At the ML-HSE06 level, CsPaF$_{6}$ (space group Cmme) shows a predicted band gap of 6.6 eV.

At the ML-HSE06 level, LiLaCu$_{2}$O$_{4}$ (space group I4/mmm) shows a predicted band gap of 2.1 eV.

At the ML-HSE06 level, rubidium arsenate (space group Pnma) shows an electronic permittivity of 2.5.

According to ML-r2SCAN, AsCuP$_{2}$Se$_{6}$ (space group R-3) has an electronic permittivity by r2SCAN of 10.